Surrogate-model predictions

estimated r2SCAN+rVV10 run on Pm-3m TiRu(111) on I4/mmm WSi2(001) finished: work of separation = 5.05 J/m²